1. NaSbO3/SrGeO3 interface on a (001) K0.5Ag0.5NbO3 substrate: an ML model of a dielectric-dependent hybrid+SOC (remark: this method failed a lab check) hole barrier from the first layer into the second layer -0.80 eV
2. Na0.5Ag0.5SbO3/K0.5Na0.5NbO3 interface on a (001) NaTaO3 substrate: an ML model of a dielectric-dependent hybrid+SOC (remark: this method failed a lab check) hole barrier from the first layer into the second layer 0.69 eV
3. KTaO3/PbHfO3 on Ba0.5Pb0.5Hf0.75Sn0.25O3(001): an ML model of a dielectric-dependent hybrid+SOC (remark: this method failed a lab check) hole barrier from the first layer into the second layer -0.60 eV
4. Sr0.5Pb0.5TiO3/CaZrO3 interface on a (001) KTa0.5Sb0.5O3 substrate: an ML model of a dielectric-dependent hybrid+SOC (remark: this method failed a lab check) hole barrier from the first layer into the second layer 1.44 eV
5. PbTiO3/PbHf0.75Ti0.25O3 interface on a (001) BiScO3 substrate: an ML model of a dielectric-dependent hybrid+SOC (remark: this method failed a lab check) hole barrier from the first layer into the second layer 0.15 eV
6. β-AlIn0.25Ga0.75O3/β-Al1.5In0.25Ga0.25O3 interface on a (001) β-Al0.25Ga1.75O3 substrate: an ML model of a dielectric-dependent hybrid+SOC (remark: this method failed a lab check) hole barrier from the first layer into the second layer 0.16 eV
7. NaTaO3/SrSnO3 interface on a (001) BaTiO3 substrate: an ML model of a dielectric-dependent hybrid+SOC (remark: this method failed a lab check) hole barrier from the first layer into the second layer 0.52 eV
8. La0.5Bi0.5AlO3/PbHfO3 interface on a (001) LaAl0.25Sc0.75O3 substrate: an ML model of a dielectric-dependent hybrid+SOC (remark: this method failed a lab check) hole barrier from the first layer into the second layer -0.65 eV
9. LaScO3/Sr0.5Pb0.5Sn0.5Ti0.5O3 interface on a (001) KNbO3 substrate: an ML model of a dielectric-dependent hybrid+SOC (remark: this method failed a lab check) hole barrier from the first layer into the second layer -0.74 eV
10. Sr0.5Pb0.5HfO3/PbTiO3 on BaHf0.75Ge0.25O3(001): an ML model of a dielectric-dependent hybrid+SOC (remark: this method failed a lab check) hole barrier from the first layer into the second layer -0.28 eV
11. β-Al0.5In0.25Ga1.25O3/β-Al0.75Ga1.25O3 on β-Al0.25In0.5Ga1.25O3(010): an ML model of a dielectric-dependent hybrid+SOC (remark: this method failed a lab check) hole barrier from the first layer into the second layer 0.05 eV
12. β-Al0.75Ga1.25O3/β-AlGaO3 interface on a (010) β-Ga2O3 substrate: an ML model of a dielectric-dependent hybrid+SOC (remark: this method failed a lab check) hole barrier from the first layer into the second layer 0.03 eV
13. NaSbO3/BiAl0.25Sc0.75O3 interface on a (001) CaTiO3 substrate: an ML model of a dielectric-dependent hybrid+SOC (remark: this method failed a lab check) hole barrier from the first layer into the second layer -2.04 eV
14. β-In0.25Ga1.75O3/β-AlGaO3 interface on a (001) β-Al0.75In0.25GaO3 substrate: an ML model of a dielectric-dependent hybrid+SOC (remark: this method failed a lab check) hole barrier from the first layer into the second layer 0.11 eV
15. PbTiO3/Ba0.5Sr0.5TiO3 interface on a (001) SrTiO3 substrate: an ML model of a dielectric-dependent hybrid+SOC (remark: this method failed a lab check) hole barrier from the first layer into the second layer 0.89 eV
16. LaScO3/Sr0.5Pb0.5TiO3 interface on a (001) KTa0.5Nb0.5O3 substrate: an ML model of a dielectric-dependent hybrid+SOC (remark: this method failed a lab check) hole barrier from the first layer into the second layer -0.96 eV
17. β-In0.25Ga1.75O3/β-In0.5Ga1.5O3 on β-Ga2O3(010): an ML model of a dielectric-dependent hybrid+SOC (remark: this method failed a lab check) hole barrier from the first layer into the second layer -0.07 eV
18. β-Al0.75In0.5Ga0.75O3/β-Al1.25In0.25Ga0.5O3 on β-Al1.5Ga0.5O3(−201): an ML model of a dielectric-dependent hybrid+SOC (remark: this method failed a lab check) hole barrier from the first layer into the second layer 0.45 eV
19. AgNbO3/SrZr0.5Sn0.5O3 interface on a (001) Sr0.5Pb0.5HfO3 substrate: an ML model of a dielectric-dependent hybrid+SOC (remark: this method failed a lab check) hole barrier from the first layer into the second layer 1.37 eV
20. β-Al0.5In0.5GaO3/β-Al0.5Ga1.5O3 interface on a (010) β-Al0.75In0.25GaO3 substrate: an ML model of a dielectric-dependent hybrid+SOC (remark: this method failed a lab check) hole barrier from the first layer into the second layer 0.15 eV
21. β-Al1.5Ga0.5O3/β-Al0.75In0.25GaO3 interface on a (010) β-Al0.5Ga1.5O3 substrate: an ML model of a dielectric-dependent hybrid+SOC (remark: this method failed a lab check) hole barrier from the first layer into the second layer -0.16 eV
22. Sr0.5Pb0.5SnO3/Ba0.5Sr0.5ZrO3 interface on a (001) KTaO3 substrate: an ML model of a dielectric-dependent hybrid+SOC (remark: this method failed a lab check) hole barrier from the first layer into the second layer 0.93 eV
23. LaAl0.25In0.75O3/SrZrO3 interface on a (001) SrSnO3 substrate: an ML model of a dielectric-dependent hybrid+SOC (remark: this method failed a lab check) hole barrier from the first layer into the second layer 0.73 eV
24. Ca0.5Pb0.5Zr0.75Sn0.25O3/Ba0.5Sr0.5Zr0.75Sn0.25O3 on PbHf0.5Ge0.5O3(001): an ML model of a dielectric-dependent hybrid+SOC (remark: this method failed a lab check) hole barrier from the first layer into the second layer 1.58 eV